{"formula": "Hf5TaN6", "sg": "C2/m, no. 12", "case": "pair of Ta_Hf and Hf_Ta antisite defects, charge: 0", "xc": "ML-r²SCAN", "energy to exchange two nearby atoms [eV]": -0.22}
{"formula": "Y7SnN7", "sg": "P4/mmm, no. 123", "case": "pair of Sn_Y and Y_Sn antisite defects, charge: 0", "xc": "ML-r2SCAN+rVV10", "energy to exchange two nearby atoms [eV]": 3.19}
{"formula": "RbCuZnS2", "sg": "Cmme", "case": "Zn and Rb on each other's sites, charge: 0", "xc": "ML-r2SCAN+rVV10", "energy to exchange two nearby atoms [eV]": 3.10}
{"formula": "AuZn2Ga8", "sg": "C2/m, no. 12", "case": "pair of Au_Ga and Ga_Au antisite defects, charge: 0", "xc": "ML-r²SCAN", "energy to exchange two nearby atoms [eV]": 0.00}
{"formula": "Al2Ge", "sg": "Pnma, no. 62", "case": "pair of Al_Ge and Ge_Al antisite defects, charge: 0", "xc": "ML-r²SCAN", "energy to exchange two nearby atoms [eV]": 0.54}
{"formula": "Sc3NiAl2P", "sg": "Fd-3m, no. 227", "case": "pair of Al_Ni and Ni_Al antisite defects, charge: 0", "xc": "ML-r²SCAN", "energy to exchange two nearby atoms [eV]": 1.30}
{"formula": "MnCo6Ge6", "sg": "P6/mmm, no. 191", "case": "pair of Co_Mn and Mn_Co antisite defects, charge: 0", "xc": "ML-r²SCAN", "energy to exchange two nearby atoms [eV]": 1.09}
{"formula": "CsNi2Bi2", "sg": "C2/m", "case": "Bi and Ni on each other's sites, charge: 0", "xc": "ML-r2SCAN+rVV10", "energy to exchange two nearby atoms [eV]": 2.41}
{"formula": "BaCa2GaO4F", "sg": "I4/mcm, no. 140", "case": "pair of Ba_Ca and Ca_Ba antisite defects, charge: 0", "xc": "ML-r²SCAN", "energy to exchange two nearby atoms [eV]": 1.74}
{"formula": "InSn3Rh3", "sg": "C2/m, no. 12", "case": "pair of Rh_In and In_Rh antisite defects, charge: 0", "xc": "ML-r²SCAN", "energy to exchange two nearby atoms [eV]": 2.10}
{"formula": "AcP2Ge2", "sg": "I4/mmm", "case": "Ge and P on each other's sites, charge: 0", "xc": "ML-r²SCAN", "energy to exchange two nearby atoms [eV]": 0.87}
{"formula": "Sc21S8", "sg": "I4/m", "case": "Sc and S on each other's sites, charge: 0", "xc": "ML-r²SCAN", "energy to exchange two nearby atoms [eV]": 2.95}
{"formula": "SrIrIn5", "sg": "P4/mmm, no. 123", "case": "pair of Sr_Ir and Ir_Sr antisite defects, charge: 0", "xc": "ML-r²SCAN", "energy to exchange two nearby atoms [eV]": 3.11}
{"formula": "ScAl3O6", "sg": "C2/c, no. 15", "case": "pair of Al_Sc and Sc_Al antisite defects, charge: 0", "xc": "ML-r²SCAN", "energy to exchange two nearby atoms [eV]": 0.55}
{"formula": "zirconium monosilicide", "sg": "Pnma, no. 62", "case": "pair of Si_Zr and Zr_Si antisite defects, charge: 0", "xc": "ML-r²SCAN", "energy to exchange two nearby atoms [eV]": 5.86}
{"formula": "ScMgAgAu", "sg": "F-43m, no. 216", "case": "pair of Sc_Ag and Ag_Sc antisite defects, charge: 0", "xc": "ML-r²SCAN", "energy to exchange two nearby atoms [eV]": 1.18}
{"formula": "Cr2FeC", "sg": "Pnma, no. 62", "case": "pair of C_Fe and Fe_C antisite defects, charge: 0", "xc": "ML-r²SCAN", "energy to exchange two nearby atoms [eV]": 3.96}
{"formula": "BaBi(PO4)2", "sg": "P-3, no. 147", "case": "pair of P_Bi and Bi_P antisite defects, charge: 0", "xc": "ML-r²SCAN", "energy to exchange two nearby atoms [eV]": 3.17}
{"formula": "ScSCN", "sg": "R3m, no. 160", "case": "pair of N_S and S_N antisite defects, charge: 0", "xc": "ML-r²SCAN", "energy to exchange two nearby atoms [eV]": 1.75}
{"formula": "Ru6Sn5B2", "sg": "P-62m, no. 189", "case": "pair of B_Ru and Ru_B antisite defects, charge: 0", "xc": "ML-r²SCAN", "energy to exchange two nearby atoms [eV]": 3.33}
{"formula": "TlVP2S6", "sg": "P2/c, no. 13", "case": "Tl–V exchange defect, charge: 0", "xc": "ML-r2SCAN+rVV10", "energy to exchange two nearby atoms [eV]": 1.64}
{"formula": "LaNiZr2", "sg": "Cmcm, no. 63", "case": "pair of Ni_Zr and Zr_Ni antisite defects, charge: 0", "xc": "ML-r²SCAN", "energy to exchange two nearby atoms [eV]": 1.96}
{"formula": "La2Au3Ga4Zn", "sg": "P-4m2, no. 115", "case": "pair of Ga_Zn and Zn_Ga antisite defects, charge: 0", "xc": "ML-r²SCAN", "energy to exchange two nearby atoms [eV]": -0.10}
{"formula": "NbAg2", "sg": "P6/mmm", "case": "Ag and Nb on each other's sites, charge: 0", "xc": "ML-r²SCAN", "energy to exchange two nearby atoms [eV]": 1.59}
{"formula": "FeMn6", "sg": "Cmcm, no. 63", "case": "pair of Mn_Fe and Fe_Mn antisite defects, charge: 0", "xc": "ML-r²SCAN", "energy to exchange two nearby atoms [eV]": -0.03}
{"formula": "LiPrO2", "sg": "P21/c, no. 14", "case": "pair of Pr_O and O_Pr antisite defects, charge: 0", "xc": "ML-r2SCAN+rVV10", "energy to exchange two nearby atoms [eV]": 9.37}
{"formula": "arsenic(III) telluride", "sg": "C2/m, no. 12", "case": "pair of As_Te and Te_As antisite defects, charge: 0", "xc": "ML-r2SCAN+rVV10", "energy to exchange two nearby atoms [eV]": 0.63}
{"formula": "calcium titanosilicate", "sg": "C222, no. 21", "case": "pair of Si_Ti and Ti_Si antisite defects, charge: 0", "xc": "ML-r²SCAN", "energy to exchange two nearby atoms [eV]": 1.35}
{"formula": "BaAl2P2", "sg": "P21/m, no. 11", "case": "pair of Al_Ba and Ba_Al antisite defects, charge: 0", "xc": "ML-r²SCAN", "energy to exchange two nearby atoms [eV]": 3.27}
{"formula": "W3ZnB", "sg": "Pm-3m, no. 221", "case": "pair of W_Zn and Zn_W antisite defects, charge: 0", "xc": "ML-r²SCAN", "energy to exchange two nearby atoms [eV]": 1.39}
{"formula": "BaPd2Ge2", "sg": "I4/mmm", "case": "Ge and Pd on each other's sites, charge: 0", "xc": "ML-r²SCAN", "energy to exchange two nearby atoms [eV]": 1.06}
{"formula": "Al3C", "sg": "Pm-3n, no. 223", "case": "pair of Al_C and C_Al antisite defects, charge: 0", "xc": "ML-r²SCAN", "energy to exchange two nearby atoms [eV]": 2.88}